| crystal | space group | functional | predicted band gap E_g [eV] |
|---|---|---|---|
| monoclinic K₂Cr₂TiS₆ | C2/m | ML-DFT-HSE06 | 2.0 |